Approximate values from a learned model for materials that may not exist

ML-r2SCAN run on Li₂Sc₂GaSn₃Rh₈ in R-3m, No. 166 finished: plasma frequency = 3.8 eV
ML-r2SCAN run on YMgZnGaPd4 in Amm2 finished: plasma frequency = 4.9 eV
ML-r2SCAN run on ScMg2Ge in P4/mmm finished: plasma frequency = 4.9 eV
ML-r2SCAN+rVV10 run on Y₆SbS₅ in C2/m, No. 12 finished: plasma frequency = 4.2 eV
ML-r2SCAN run on YSc₅In₄ in P4/mmm, No. 123 finished: plasma frequency = 2.7 eV
ML-r2SCAN run on CsNb₈Si₂C₆ in Ama2, No. 40 finished: plasma frequency = 2.7 eV
ML-r2SCAN run on Ti₇Zn₂In₃ in Fmmm, No. 69 finished: plasma frequency = 2.2 eV
ML-r2SCAN run on K₄P₃ in Cmcm, No. 63 finished: plasma frequency = 1.3 eV
ML-r2SCAN run on Ti₂Pd₉Al in P4/mmm, No. 123 finished: plasma frequency = 2.9 eV
ML-r2SCAN run on Al₈FeCo₂ in C2/m, No. 12 finished: plasma frequency = 3.0 eV
ML-r2SCAN run on La₂Te₄Al₃ in Cmce, No. 64 finished: plasma frequency = 2.1 eV
ML-r2SCAN run on Y₃In₁₉Ir₃Pd₆ in P-3m1, No. 164 finished: plasma frequency = 3.8 eV
an ML model of the bands' velocities (r2SCAN, with PBEsol's spin-orbit correction) run on Zr₃NbC₄ in Pm-3m, No. 221 finished: unscreened plasma frequency ωp from the r²SCAN functional = 4.8 eV
ML-r2SCAN run on Ca2Zn5Ge3 in Ibam finished: plasma frequency = 3.8 eV
ML-r2SCAN run on La₈Pd₂Ag in C2/m, No. 12 finished: plasma frequency = 2.3 eV
ML-r2SCAN run on Ba3Pt2Au3 in Cmcm finished: plasma frequency = 2.4 eV